Surrogate-model predictions

GaInO₄Zn (P2/m, #10), Mg-B pair (Mg_In–B_In), an ordered alloy
functional: ML-predicted HSE06
binding energy (positive if they attract) (between neutral defects): 0.45 eV